crystal	space group	case	functional	remark	result
NaTaO3(010)–Ni(111) interface	-	-	ML-r²SCAN+rVV10 with HSE06 band edges	-	Schottky barrier height for electrons 0.51 eV
In0.25Al0.375Ga0.375As/CdSSe (Se content 12.5%) heterostructure, pseudomorphic on Zn0.375Cd0.625Se(001)	-	-	ML-HSE06 with spin–orbit coupling	this method failed a lab check	conduction band offset of CdS0.875Se0.125 with respect to In0.25Al0.375Ga0.375As -0.42 eV
75.9HfO2-21.5SrO-2.6La2O3 glass (mol%)	-	-	ML-r²SCAN with HSE06's shift	a learned potential made the glass; this method failed a lab check	predicted Eg (Tauc) 5.53 eV
Sc2SeS2	No. 71	Mg dopant on a Sc site (MgSc), Δμ at the growth limit of lowest defect ΔHf	ML-r²SCAN with HSE06 band edges	further charges may be stable	defect formation energy E^f for a mid-gap Fermi level 0.45 eV